Estimated by a model fitted to DFT

Q: What does surrogate HSE06 give for one Ga atom in place of a host C atom next to substitutional Ga on the Si site in 4H-SiC (remark: shallow levels aren't counted)?
A: The +2/+1 ionization level above the VBM is 0.11 eV.

Task: estimate the ML-estimated HSE06 hybrid DFT result for Te on O's site next to interstitial vanadium (V, which isn't a vacancy) in monoclinic HfO2 (P21/c) (remark: shallow levels aren't counted).
Answer: ε(+7/+5) − Ev 0.75 eV

Q: What does ML-predicted HSE06 give for interstitial N as a nearest neighbour of the O monovacancy in alpha-quartz SiO2 (remark: shallow levels aren't counted)?
A: The +2/+1 thermodynamic level (from VBM) is 0.45 eV.

Q: What does surrogate HSE06 give for Sb on Zr's site next to Si on Zr's site in monoclinic ZrO2 (remark: shallow levels aren't counted)?
A: The -2/-3 thermodynamic level (from VBM) is 5.03 eV.

Task: estimate the ML-HSE06 result for the 1NN complex of one F atom in an interstitial position with the Si_Ga substitutional defect in beta-Ga2O3 (remark: shallow levels aren't counted).
Answer: +1/0 level relative to the VBM 0.94 eV

Task: estimate the estimated HSE06 result for Ca on Al's site next to F on O's site in corundum (Al2O3) (remark: shallow levels aren't counted).
Answer: ε(0/-2) referenced to the valence band edge 7.73 eV